Estimates, from a fitted model

For each compound: ML-estimated band gap [eV]; ML-estimated hardness [GPa]
CsScMgSe3 = 2.37 2.02
Ca4Sb2I3 = 1.78 1.90
VAgBr2O8 = 2.20 2.30
Cs2ZnS2 = 4.03 1.05
Li3Al4P2O8F9 = 9.13 5.8
NaNb4Cl11 (Pmma) = 1.28 2.61
Br2Cr0.4V0.6 = 2.50 1.27
K2HfSi2O7 = 6.64 6.5
MgTl4Se3 = 1.02 0.68
Sr0.05Ba0.95S = 3.75 1.90
Cu2.95SbSe3Te = 0.36 2.02
Er4Si3Se12 = 2.03 2.85
Lu0.74Tm0.26VO4 = 3.66 7.2
Rb2P2PdSe6 = 1.68 1.15
Sn2SbS1.92Se0.08I3 = 1.60 0.76
Mg0.1Cd0.9S = 2.64 1.36
Cu1.79Ag0.01S = 2.24 0.92
Li0.92Cs0.08AuI4 = 1.09 0.85
NaAlSi3Se8 = 3.02 2.80
Si0.95Se0.05O2 (P4_2/mnm) = 7.67 28.7
SmLa2O4Cl = 4.74 3.95
BeAsNdO (P4/nmm) = 1.93 7.8
TlAgS2 = 1.31 0.97
Cu3Sb6S10Br = 1.30 1.46